Surrogate-model predictions

{"formula": "monoclinic HfO2", "sg": "No. 14", "case": "complex formed by C incorporated on the O sublattice and an interstitial Co atom", "xc": "ML-estimated HSE06 hybrid DFT", "binding energy (positive if they attract) (C_O(+3) + Co_i(+2) → C_O–Co_i(+5)) [eV]": -0.41}